# Predictions of a model fitted to DFT for materials that may not exist

BaCd/amorphous zirconia was studied in ML-r2SCAN (remark: a learned potential made the glass), where its unrelaxed work of separation equals 2.4 J/m^2.
NbRu on amorphous Al2O3 with 7 O/nm² between them was studied in ML-r2SCAN (remark: a learned potential made the glass), where its unrelaxed work of separation equals 2.3 J/m^2.
largely disordered HfRu/amorphous hafnium silicate was studied in ML-r2SCAN (remark: a learned potential made the glass), where its unrelaxed work of separation equals 3.0 J/m^2.
crystalline Ti3HfN4/amorphous hafnium oxide was studied in ML-r2SCAN (remark: a learned potential made the glass), where its unrelaxed work of separation equals 2.0 J/m^2.
Within ML-r2SCAN, crystalline HfWC2/amorphous silica (remark: a learned potential made the glass) is found to have an unrelaxed work of separation of 1.1 J/m^2.
Within ML-r2SCAN, Cd3Mo on amorphous HfO2 with 2 O/nm² between them (remark: a learned potential made the glass) is found to have an unrelaxed work of separation of 1.8 J/m^2.
Within ML-r2SCAN, scandium/amorphous zirconia (remark: a learned potential made the glass) is found to have an unrelaxed work of separation of 5.2 J/m^2.
Mo3Pt/amorphous hafnium silicate was studied in ML-r2SCAN (remark: a learned potential made the glass), where its unrelaxed work of separation equals 1.6 J/m^2.
Within ML-r2SCAN, largely disordered Ni3Zr/amorphous silica (remark: a learned potential made the glass) is found to have an unrelaxed work of separation of 2.4 J/m^2.
Within ML-r2SCAN, Ca3Ru/amorphous alumina (remark: a learned potential made the glass) is found to have an unrelaxed work of separation of 2.5 J/m^2.
Within ML-r2SCAN, crystalline IrInN2/amorphous hafnium oxide (remark: a learned potential made the glass) is found to have an unrelaxed work of separation of 1.7 J/m^2.
Sb3Y/amorphous zirconia was studied in ML-r2SCAN (remark: a learned potential made the glass), where its unrelaxed work of separation equals 1.5 J/m^2.
Within ML-r2SCAN, crystalline W3RuN4/amorphous zirconia (remark: a learned potential made the glass) is found to have an unrelaxed work of separation of 2.2 J/m^2.
Within ML-r2SCAN, BaGa/amorphous zirconia (remark: a learned potential made the glass) is found to have an unrelaxed work of separation of 2.4 J/m^2.
In3Hf/amorphous hafnium oxide, with 4.5 O/nm² at the interface was studied in ML-r2SCAN (remark: a learned potential made the glass), where its unrelaxed work of separation equals 3.0 J/m^2.
Mg3Si/amorphous alumina was studied in ML-r2SCAN (remark: a learned potential made the glass), where its unrelaxed work of separation equals 1.8 J/m^2.